Zr2CoAl8 [P4/mmm]
functional: ML-r2SCAN, from the Fermi surface
mean plasma frequency: 4.58 eV

Pna21 ZnCl2(010) on F-43m InAs(110)
functional: ML-r2SCAN+rVV10
remark: this method failed a lab check
work of separation: 0.61 J/m²

Ca2Mg2PuN4 [C2/m]
functional: ML-r2SCAN
remark: without LO-TO splitting
top optical phonon: 613 cm-1

MoWGa [Pnma], (100) surface
functional: ML-r2SCAN
work function: 4.42 eV

amorphous Si0.58Al0.2Ti0.15W0.07O1.97
functional: ML-r2SCAN+rVV10
remark: a learned potential made the glass
density: 2.81 g/cm³

Zr(0001) bonded to Ca-terminated CaZrO3(010) (orthorhombic perovskite type)
functional: ML-r2SCAN+rVV10 with HSE06 band edges
electron barrier: 0.90 eV

ZrNi3 in contact with c-BN(110)
functional: ML-r2SCAN
interface energy: 3.46 J/m²

InGaAs (31.25% In)/In0.5Al0.3125Ga0.1875As heterostructure, coherently strained to (001)-oriented In0.25Al0.75As
functional: ML-HSE06 + spin-orbit coupling
remark: this method failed a lab check
hole barrier from the first layer into the second: 0.13 eV

Ti6ScGe4 [R-3m]
functional: ML-r2SCAN
shear modulus: 68 GPa

interface between Sr0.8Zr0.2O1.2 and WSe2 monolayer
functional: ML-r2SCAN with hybrid band edges
remark: a learned potential made the glass; this method failed a lab check
electron barrier: 2.74 eV

Y-doped Pt at 750 K
functional: ML-r2SCAN
free energy of segregation to grain boundaries: -0.69 eV

Sc2Mg2Te5 [Cm], (001)-oriented surface
functional: ML-r2SCAN
surface energy: 0.30 J/m2